A fitted model's guesses for possibly hypothetical materials (not simulated directly)

Task: estimate the ML-r2SCAN+rVV10 result for amorphous Sb43Ga25S32 (remark: a learned potential made the glass).
Answer: formation energy -0.3 eV/atom

Q: What does ML-r2SCAN+rVV10 give for a-Ti-Ta-O (cation ratio Ti:Ta = 69:31) (remark: a learned potential made the glass)?
A: The formation energy is -3.2 eV/atom.

Task: estimate the ML-r2SCAN+rVV10 result for a-Ta-W-O (cation ratio Ta:W = 55:45) (remark: a learned potential made the glass).
Answer: formation energy -2.6 eV/atom

Q: What does ML-r2SCAN+rVV10 give for amorphous Mg/Ga-doped BaO (11 cation % Mg and 4 cation % Ga) (remark: a learned potential made the glass)?
A: The formation energy is -2.8 eV/atom.

Task: estimate the ML-r2SCAN+rVV10 result for a-Te-Nb-Bi-O (cation ratio Te:Nb:Bi = 72:20:8) (remark: a learned potential made the glass).
Answer: formation energy -1.5 eV/atom

Task: estimate the ML-r2SCAN+rVV10 result for a-Hf29.2Zr7Al2.7O30.6N30.6 (remark: a learned potential made the glass).
Answer: formation energy -2.7 eV/atom

Task: estimate the ML-r2SCAN+rVV10 result for a-Si27.3Y7.1Ta1.1O58.1N6.5 (remark: a learned potential made the glass).
Answer: formation energy -2.9 eV/atom

Task: estimate the ML-r2SCAN+rVV10 result for amorphous gallium-germanium-tellurium-selenium (12 at.% Ga, 6 at.% Ge, 50 at.% Te and 32 at.% Se) (remark: a learned potential made the glass).
Answer: formation energy -0.1 eV/atom

Q: What does ML-r2SCAN+rVV10 give for a-Pb-Nb-O (cation ratio Pb:Nb = 62:38) (remark: a learned potential made the glass)?
A: The formation energy is -2.1 eV/atom.

Q: What does ML-r2SCAN meta-GGA give for amorphous W81Al13Nb6 (remark: a learned potential made the glass)?
A: The formation energy is 0.3 eV/atom.

Task: estimate the ML-r2SCAN+rVV10 result for a-SiC0.19 (1.805 g/cc) (remark: a learned potential made the glass).
Answer: formation energy 0.4 eV/atom

Task: estimate the ML-r2SCAN+rVV10 result for amorphous W79Si21 oxide (remark: a learned potential made the glass).
Answer: formation energy -2.3 eV/atom

Task: estimate the ML-r2SCAN+rVV10 result for amorphous Al82Hf9Ni9 oxynitride with 49% N (remark: a learned potential made the glass).
Answer: formation energy -2.2 eV/atom

Q: What does ML-r2SCAN+rVV10 give for amorphous Zr/Sr-doped SiO2 (8 cation % Zr and 8 cation % Sr) (remark: a learned potential made the glass)?
A: The formation energy is -3.1 eV/atom.

Task: estimate the ML-r2SCAN+rVV10 result for amorphous germanium-silicon-antimony-tellurium (6 at.% Ge, 13 at.% Si, 6 at.% Sb and 75 at.% Te) (remark: a learned potential made the glass).
Answer: formation energy 0.1 eV/atom

Task: estimate the ML-r2SCAN+rVV10 result for a-Si32.5La6.2O35.6N25.8 (remark: a learned potential made the glass).
Answer: formation energy -2.2 eV/atom

Task: estimate the ML-r2SCAN+rVV10 result for amorphous cobalt-carbon (37 at.% Co and 63 at.% C, 2.356 g/cc) (remark: a learned potential made the glass).
Answer: formation energy 0.5 eV/atom

Q: What does ML-r2SCAN+rVV10 give for a-Zn-In-Si-O (cation ratio Zn:In:Si = 50:37:13) (remark: a learned potential made the glass)?
A: The formation energy is -1.9 eV/atom.

Task: estimate the ML-r2SCAN+rVV10 result for amorphous gallium-indium-tellurium (11 at.% Ga, 7 at.% In and 82 at.% Te) (remark: a learned potential made the glass).
Answer: formation energy -0.1 eV/atom

Q: What does ML-r2SCAN+rVV10 give for amorphous indium-tellurium-selenium (14 at.% In, 50 at.% Te and 36 at.% Se) (remark: a learned potential made the glass)?
A: The formation energy is -0.1 eV/atom.

Task: estimate the ML-r2SCAN+rVV10 result for a-In-Ga-Ge-O (cation ratio In:Ga:Ge = 69:24:7) (remark: a learned potential made the glass).
Answer: formation energy -1.8 eV/atom

Task: estimate the ML-r2SCAN meta-GGA result for hafnium-titanium-phosphorus amorphous alloy (60 at.% Hf, 33 at.% Ti and 7 at.% P) (remark: a learned potential made the glass).
Answer: formation energy -0.1 eV/atom

Task: estimate the ML-r2SCAN+rVV10 result for a-Al-Ba-Y-O (cation ratio Al:Ba:Y = 64:19:17) (remark: a learned potential made the glass).
Answer: formation energy -3.4 eV/atom

Task: estimate the ML-r2SCAN+rVV10 result for amorphous C60H26N7Si7 at 2.565 g/cm³ (remark: a learned potential made the glass).
Answer: formation energy 0.2 eV/atom

Task: estimate the ML-r2SCAN meta-GGA result for tungsten-hafnium-tantalum amorphous alloy (51 at.% W, 43 at.% Hf and 6 at.% Ta) (remark: a learned potential made the glass).
Answer: formation energy 0.2 eV/atom

Task: estimate the ML-r2SCAN+rVV10 result for a-Zr-Lu-O (cation ratio Zr:Lu = 74:26) (remark: a learned potential made the glass).
Answer: formation energy -3.7 eV/atom

Task: estimate the ML-r2SCAN+rVV10 result for amorphous Al70Hf30 oxynitride with 30% N (remark: a learned potential made the glass).
Answer: formation energy -2.7 eV/atom

Q: What does ML-r2SCAN meta-GGA give for tantalum-lanthanum-nickel amorphous alloy (58 at.% Ta, 22 at.% La and 20 at.% Ni) (remark: a learned potential made the glass)?
A: The formation energy is 0.1 eV/atom.

Q: What does ML-r2SCAN+rVV10 give for amorphous germanium-antimony (59 at.% Ge and 41 at.% Sb) (remark: a learned potential made the glass)?
A: The formation energy is 0.2 eV/atom.

Q: What does ML-r2SCAN+rVV10 give for amorphous Hf70Al17Sr13 oxide (remark: a learned potential made the glass)?
A: The formation energy is -3.6 eV/atom.

Q: What does ML-r2SCAN meta-GGA give for amorphous Ti86Ta7Si7 (remark: a learned potential made the glass)?
A: The formation energy is 0.0 eV/atom.

Task: estimate the ML-r2SCAN+rVV10 result for amorphous In58Pt20W17Zr5 oxide (remark: a learned potential made the glass).
Answer: formation energy -2.0 eV/atom